Predictions of a model fitted to DFT (not calculations).

According to ML-r2SCAN+rVV10, the (011̄2) trigonal RuV₃Ta₂ surface [#164] has a work function of 4.67 eV.

At the ML-r2SCAN+rVV10 level, the (111̄) monoclinic KSbS₂ surface [#13] shows an ionization energy of 4.60 eV.

At the ML-hybrid DFT (HSE06) level, the (001) monoclinic MnCa₂TeO₆ surface [#14] (from the bulk band edges) shows an ionization energy of 4.28 eV.

According to ML-r2SCAN+rVV10, Sn₁₂Si₁₀Se₄₈S₃₀ glass (at.%) (remark: a learned potential made the glass) has a Young's modulus of 14.2 GPa.